{"formula": "FeHoB", "sg": "Cmcm", "xc": "ML-r²SCAN", "plasma energy ħω_p [eV]": 2.54}